Estimates for ideal, clean interfaces

hexagonal Co(10-10)/Nb2C(100) interface / surrogate r2SCAN+rVV10 / interfacial work of separation: 3.49 J/m^2
Fddd TiGe2(001) on Fm-3m CeO2(111) / surrogate r2SCAN+rVV10 (remark: this method failed a lab check: work of separation) / interfacial work of separation: 1.7 J/m^2
P21/m Nb2Se3(10-1) on P3121 GeO2(01-11) / surrogate r2SCAN+rVV10 (remark: this method failed a lab check: work of separation) / interfacial work of separation: 0.83 J/m^2
HfTe3(001)/GaSe(0001) [P6_3/mmc] interface / surrogate r2SCAN+rVV10 (remark: this method failed a lab check: work of separation) / interfacial work of separation: 0.25 J/m^2
LuRh2(111)/PrMg2(111) interface / surrogate r2SCAN+rVV10 / interfacial work of separation: 3.5 J/m^2
CoAl(110)/TaIrTe4(001) interface / surrogate r2SCAN+rVV10 / interfacial work of separation: 0.98 J/m^2
R-3m Ti8C5(01-15) on Pnnm CaCl2(010) / surrogate r2SCAN+rVV10 (remark: this method failed a lab check: work of separation) / interfacial work of separation: 0.98 J/m^2
RbSmO2(10-14)/Gd3NbO7(010) interface / surrogate r2SCAN+rVV10 / interfacial work of separation: 1.11 J/m^2